# Estimates from a network trained on simulations for known or invented materials (not simulated directly)

[ML-r2SCAN with hybrid band edges] amorphous Al2Ti2O7 gate dielectric on 1L MoS2 (remark: a learned potential made the glass; this method failed a lab check): electron tunneling barrier = 1.02 eV
[ML-r2SCAN+rVV10] BiSbMo2Cl2O8 (P21/c): estimated Eg = 2.44 eV